Rough figures, taken from calculations and perturbed at random

compound  symmetry  case  theory  remark  result
HfO2  No. 29  N_O–H_i pair  approximate DFT-HSE06  -  transition level above valence band (+2/0) 1.24 eV
GaN  -  Ca_Ga–Li_Ga pair  approximate DFT-HSE06  the host may rearrange around Ca_Ga–Li_Ga(+1); the host may rearrange around Ca_Ga–Li_Ga(0)  transition level above valence band (+1/0) 0.08 eV
HfZrO4  No. 7  Al_Hf–Y_Hf pair, an ordered alloy  approximate DFT-HSE06  the host may rearrange around Al_Hf–Y_Hf(0)  transition level above valence band (0/-2) 1.65 eV
cubic Y2O3  No. 206  Zr_Y–Zr_Y pair  approximate DFT-HSE06  -  transition level above valence band (0/-1) 5.19 eV
AlN  -  Sc_Al–N_i pair  approximate DFT-HSE06  -  transition level above valence band (+2/+1) 0.71 eV
monoclinic ZrO2  No. 14  Ge_Zr–Sr_Zr pair  approximate DFT-HSE06  -  transition level above valence band (-2/-4) 4.28 eV
α-quartz SiO2  No. 154  Ga_Si–N_O pair  approximate DFT-HSE06  -  transition level above valence band (0/-1) 3.08 eV
hexagonal La2O3  -  N_O–Y_La pair  approximate DFT-HSE06  the host may rearrange around N_O–Y_La(+4); the host may rearrange around N_O–Y_La(+3)  transition level above valence band (+4/+3) 1.35 eV
α-Al2O3  No. 167  Y_Al–Zn_Al pair  approximate DFT-HSE06  -  transition level above valence band (+1/0) 0.31 eV